Estimates, from a fitted model

# ML-estimated formation enthalpy [eV per atom]; ML-estimated thermal conductivity [W/(m K)]
PdRu$_2$ | 0.06, 75
Al$_2$Au$_5$F$_{21}$ | -1.80, 1.71
Mo$_2$WCl$_{11}$ | -1.03, 2.18
hexagonal SiPd$_3$ [#194] | -0.62, 15.8
rhombohedral Y$_2$Rh$_{17}$ [#166] | -0.20, 40.9
orthorhombic Mn$_6$Ni$_5$ [#72] | -0.17, 46.9
EuAl$_3$ | -0.35, 15.6
Er$_3$FeP$_3$CS$_{14}$ | -1.02, 1.43
La2C2N2 | -1.09, 4.91
Ir$_{0.57}$Os$_{0.43}$ | -0.03, 81
Rb$_2$BiPdCl$_7$ | -1.43, 0.50
ReGe2 | -0.03, 16.8
Br$_3$N | 0.20, 1.33
LaAu$_4$ | -0.54, 29.4
KBa$_3$Ni$_2$F$_{11}$ | -3.39, 1.90
Lu$_2$Dy$_3$Rh$_6$Ni$_8$ | -0.56, 27.3
Fe$_2$SeO$_4$ | -1.34, 2.74
Sb$_8$S$_9$ | -0.28, 1.36
CrCo2 | 0.05, 31.0
La$_6$Er$_{23}$ | -0.07, 8.7
SnC$_8$N$_6$ | 0.43, 4.93
ScTe$_5$ | -0.56, 15.7
K5Ca3Co2F15 | -3.30, 2.26
NdMn6VIn6O25 | -2.08, 2.79